Surrogate-model predictions

crystal; symmetry; system; functional; remark; transition level above valence band (+1/0) [eV]
diamond cubic Si; Fd-3m; Ag in place of one Si atom next to Sb in place of one Si atom; surrogate HSE06; shallow levels aren't counted; 0.35